Estimates, from a fitted model

Columns: ML-estimated formation enthalpy [eV/atom]; ML-estimated Debye temperature [kelvin]
Zr3Ge, -0.62 283
Sm0.8N0.2H2.9, -0.55 404
Hf2O(AsO4)2, -2.6 419
SnBi6Se10, -0.33 173
Er5I3, -1.0 160
BrO2, 0.04 200
Fe2NiMoO6, -1.7 413
La0.21Y0.79Cu2, -0.23 221
sodium erbium fluoride, -4.0 360
K2VF6, -3.2 294
K2CS3 [C2/m], -0.8 205
Zr0.9Ti0.1O0.8, -2.7 471
NbV2, -0.09 319
SnAl2Pd, -0.46 307
MgSb3, -0.20 196
Er3Si2, -0.8 307